Estimates, from a fitted model

# ML-estimated c lattice parameter [Å]; ML-estimated thermal expansion coefficient [10⁻⁶/K]; ML-estimated Debye temperature θ_D [kelvin]; ML-estimated fusion temperature [K]
CdLiPS4 (I-4, tetragonal) | 9.45, 11.8, 261, 1016
AuRbO (I4/mmm, tetragonal) | 5.84, 27.4, 152, 1013
AlTi2B3 (P-4m2, tetragonal) | 6.25, 8.3, 989, 2567
PdMgPr2O5 (P4/mbm, tetragonal) | 6.29, 10.1, 425, 2101
EuSr2P2 (P-3m1, trigonal) | 9.12, 15.0, 256, 1787
CaCs3H5 (P4/ncc, tetragonal) | 10.66, 24.5, 178, 783
Ti0.96Si0.04O2 (P3121) | 6.54, 6.7, 589, 1741
Co2MnIn0.46Fe0.54 (I4/mmm, tetragonal) | 7.36, 11.2, 367, 1471
SrHf2Al9 (P6/mmm) | 7.48, 12.8, 406, 1672
Nb3SiS6 (P6_322, hexagonal) | 13.12, 11.1, 386, 1631
TlReF8 (P4/nmm) | 8.65, 27.8, 151, 415
LaCoSn (I41md) | 6.51, 12.6, 242, 1448
Ag3Hg2Al3S8 (P-4) | 9.96, 5.6, 221, 1201
GaS0.14Se0.86 (P-6m2, hexagonal) | 21.45, 9.6, 216, 1219
Ni2Ca2CsF9 (R-3m, rhombohedral) | 16.40, 17.7, 367, 1412
Ba0.03Sr1.97MnCu1.5Se2O2 (I4/mmm, tetragonal) | 20.39, 15.2, 248, 1484
Cu5Sb4 (I4/m, tetragonal) | 6.68, 15.9, 259, 832
AuSe3As5 (P6_3/mcm, hexagonal) | 12.97, 16.1, 184, 725
Gd2Zn2Se2O3 (I4/mmm) | 18.05, 12.2, 280, 1766
Ce2Cs3Cl9 (P6_3/mmc, hexagonal) | 11.38, 25.7, 167, 1010
Mg4Sb2O9 (P-3c1, trigonal) | 12.94, 8.7, 603, 2113
Sr3Te2WO9 (P-62c) | 11.54, 14.1, 295, 1442
CuScSi (P63mc) | 4.788, 11.9, 501, 1702
InNaGeSe4 (I-42d, tetragonal) | 11.74, 14.1, 166, 898